At the ML-DFT (r2SCAN) level, Cd5Fe6O14 (#35) shows a cohesive energy (E_coh) of 4.39 eV/atom.
According to ML-DFT (r2SCAN), Bi4NiMn3O12 (#2) has a cohesive energy (E_coh) of 4.49 eV/atom.
According to ML-r2SCAN+rVV10, Y6OsF10 (P-1) has a cohesive energy (E_coh) of 6.10 eV/atom.
At the ML-r2SCAN+rVV10 level, AgHfCl6 (#9) shows a cohesive energy (E_coh) of 3.73 eV/atom.
At the ML-r2SCAN+rVV10 level, Al2VGa4As2Se6S2 (#4) shows a cohesive energy (E_coh) of 3.88 eV/atom.
According to ML-DFT (r2SCAN), gold sesquioxide (Au2O3) (#63) has a cohesive energy (E_coh) of 3.19 eV/atom.
According to ML-DFT (r2SCAN), MgTbSb3 (#63) has a cohesive energy (E_coh) of 3.30 eV/atom.
At the ML-DFT (r2SCAN) level, Y3Pd2AuCu3 (#189) shows a cohesive energy (E_coh) of 4.56 eV/atom.
According to ML-r2SCAN+rVV10, Ge8H16N2S6 (#14) has a cohesive energy (E_coh) of 3.38 eV/atom.
At the ML-DFT (r2SCAN) level, Zr2HoPt3Si4 (P-62m) shows a cohesive energy (E_coh) of 6.25 eV/atom.
According to ML-DFT (r2SCAN), ScTiCr2 (P-6m2) has a cohesive energy (E_coh) of 3.86 eV/atom.
At the ML-DFT (r2SCAN) level, K4Cd2PbPt (#38) shows a cohesive energy (E_coh) of 1.96 eV/atom.
According to ML-DFT (r2SCAN), Ba3In3Al (C2/m) has a cohesive energy (E_coh) of 2.90 eV/atom.
At the ML-DFT (r2SCAN) level, La4Mg3Cr2 (#139) shows a cohesive energy (E_coh) of 3.08 eV/atom.
According to ML-DFT (r2SCAN), Rh3PtAl4 (Pmmm) has a cohesive energy (E_coh) of 5.67 eV/atom.
At the ML-DFT (r2SCAN) level, Ca2Fe2PtTe6 (P-31m) shows a cohesive energy (E_coh) of 3.62 eV/atom.